Output of a DFT surrogate for real and hypothetical materials (not simulated directly):

We ran ML-r2SCAN with HSE06 band edges on LaH2 on GaAs(001) (remark: this method failed a lab check) and found that its n-type SBH is 0.26 eV.
When WIr on AlGaAs2(110) is calculated with ML-r2SCAN with HSE06 band edges (remark: this method failed a lab check), the n-type SBH is 0.77 eV.
When the W5Si3/Si (100) metal-semiconductor junction, with Ga segregation is calculated with ML-r2SCAN with HSE06 band edges (remark: this method failed a lab check), the n-type SBH is 0.61 eV.
When the ScRu/O-terminated diamond (100) metal-semiconductor junction is calculated with ML-r2SCAN with HSE06 band edges (remark: this method failed a lab check), the n-type SBH is 4.09 eV.
When Fe3Sn on GaN(0001) is calculated with ML-r2SCAN with HSE06 band edges (remark: this method failed a lab check), the n-type SBH is 0.98 eV.
When the ZrNi2Ga/InAlP2 (001) metal-semiconductor junction is calculated with ML-r2SCAN with HSE06 band edges (remark: this method failed a lab check), the n-type SBH is 0.94 eV.
We ran ML-r2SCAN with HSE06 band edges on the IrSi/AlN (10-10) metal-semiconductor junction (remark: this method failed a lab check) and found that its n-type SBH is 2.63 eV.
When the TaCr2/Si (110) metal-semiconductor junction, with W segregation is calculated with ML-r2SCAN with HSE06 band edges (remark: this method failed a lab check), the n-type SBH is 0.49 eV.
We ran ML-r2SCAN with HSE06 band edges on HfPt3 on H-terminated diamond(111) (remark: this method failed a lab check) and found that its n-type SBH is 4.72 eV.
We ran ML-r2SCAN with HSE06 band edges on the CaAg/ZnTe (001) metal-semiconductor junction (remark: this method failed a lab check) and found that its n-type SBH is 0.43 eV.
We ran ML-r2SCAN with HSE06 band edges on the TiPt3/AlGaSb2 (001) metal-semiconductor junction (remark: this method failed a lab check) and found that its n-type SBH is 0.55 eV.
When the MoRh3/InGaP2 (001) metal-semiconductor junction is calculated with ML-r2SCAN with HSE06 band edges (remark: this method failed a lab check), the n-type SBH is 0.85 eV.
When the MoRh3/CdSe (10-10) metal-semiconductor junction is calculated with ML-r2SCAN with HSE06 band edges (remark: this method failed a lab check), the n-type SBH is -0.08 eV.
We ran ML-r2SCAN with HSE06 band edges on the Pd2Ga/Si (100) metal-semiconductor junction, with N segregation (remark: this method failed a lab check) and found that its n-type SBH is 0.65 eV.
We ran ML-r2SCAN with HSE06 band edges on the ScPt/6H-SiC (0001) metal-semiconductor junction (remark: this method failed a lab check) and found that its n-type SBH is 1.17 eV.
When V3Ir on InGaAs2(001) is calculated with ML-r2SCAN with HSE06 band edges (remark: this method failed a lab check), the n-type SBH is 0.01 eV.
We ran ML-r2SCAN with HSE06 band edges on the YNi/α-Ga2O3 (0001) metal-semiconductor junction (remark: this method failed a lab check) and found that its n-type SBH is -0.04 eV.
We ran ML-r2SCAN with HSE06 band edges on LaSn3 on Ge(111) (remark: this method failed a lab check) and found that its n-type SBH is 0.45 eV.
We ran ML-r2SCAN with HSE06 band edges on the ScRh/6H-SiC (000-1) metal-semiconductor junction (remark: this method failed a lab check) and found that its n-type SBH is 1.58 eV.
When the BaSi6/H-terminated diamond (100) metal-semiconductor junction is calculated with ML-r2SCAN with HSE06 band edges (remark: this method failed a lab check), the n-type SBH is 3.79 eV.
When the TiCu2Al/H-terminated diamond (111) metal-semiconductor junction is calculated with ML-r2SCAN with HSE06 band edges (remark: this method failed a lab check), the n-type SBH is 4.81 eV.
We ran ML-r2SCAN with HSE06 band edges on the ScSi/O-terminated diamond (100) metal-semiconductor junction (remark: this method failed a lab check) and found that its n-type SBH is 3.27 eV.
When the TiRu/β-Ga2O3 (100) metal-semiconductor junction is calculated with ML-r2SCAN with HSE06 band edges (remark: this method failed a lab check), the n-type SBH is 0.16 eV.
When the LaRh3/F-terminated diamond (100) metal-semiconductor junction is calculated with ML-r2SCAN with HSE06 band edges (remark: this method failed a lab check), the n-type SBH is 0.51 eV.
We ran ML-r2SCAN with HSE06 band edges on the Pt7Cu/AlSb (001) metal-semiconductor junction (remark: this method failed a lab check) and found that its n-type SBH is 1.05 eV.
We ran ML-r2SCAN with HSE06 band edges on the V2AlC/3C-SiC (100) metal-semiconductor junction (remark: this method failed a lab check) and found that its n-type SBH is 0.30 eV.
When ErH2 on GaAs(110) is calculated with ML-r2SCAN with HSE06 band edges (remark: this method failed a lab check; 4f levels left out), the n-type SBH is 0.45 eV.
When V on AlN(10-10) is calculated with ML-r2SCAN with HSE06 band edges (remark: this method failed a lab check), the n-type SBH is 2.40 eV.
When the Pd2Ga/diamond (100) metal-semiconductor junction is calculated with ML-r2SCAN with HSE06 band edges (remark: this method failed a lab check), the n-type SBH is 4.48 eV.
When the YIn3/InP (100) metal-semiconductor junction is calculated with ML-r2SCAN with HSE06 band edges (remark: this method failed a lab check), the n-type SBH is 0.00 eV.
When the LaCu2/InP (100) metal-semiconductor junction is calculated with ML-r2SCAN with HSE06 band edges (remark: this method failed a lab check), the n-type SBH is 0.00 eV.
We ran ML-r2SCAN with HSE06 band edges on the La3Sn7/CdSe (10-10) metal-semiconductor junction (remark: this method failed a lab check) and found that its n-type SBH is -0.39 eV.